Estimates from a network trained on simulations for possibly hypothetical materials (not first-principles results)

formula  space group  method  electronic polarisability [Å³ per formula unit]
rhombohedral CaZnTeSe  R3m, rhombohedral  ML-r2SCAN and r2SCAN+rVV10  17.2
CdHgTeS  P321  ML-r2SCAN and r2SCAN+rVV10  19.2
Cd2H3I  P-3m1  ML-DFT (r2SCAN)  14.7
RbLi2Ga2(BS3)3  No. 13  ML-hybrid DFT (HSE06)  40.2
monoclinic CaSn(PO$_{4}$)$_{2}$  C2/m, monoclinic  ML-DFT (r2SCAN)  13.8
monoclinic Ba$_{5}$SeS$_{4}$  C2/m, monoclinic  ML-hybrid DFT (HSE06)  42.5
tetragonal CoRhTeO$_{6}$  P4$_{2}$nm, tetragonal  ML-hybrid DFT (HSE06)  14.3
trigonal NaScZr$_{2}$S$_{6}$  P$\bar{3}$1m, trigonal  ML-r2SCAN and r2SCAN+rVV10  34.4
trigonal RbTa(SeO$_{4}$)$_{2}$  P$\bar{3}$, trigonal  ML-hybrid DFT (HSE06)  18.9
NiGeF6  R-3  ML-r2SCAN and HSE06  6.34
trigonal Li$_{3}$Sc$_{2}$Zn$_{6}$BiS$_{12}$  P3m1, trigonal  ML-r2SCAN and r2SCAN+rVV10  62.1
AgAlO2  Pna21  ML-DFT (r2SCAN)  5.79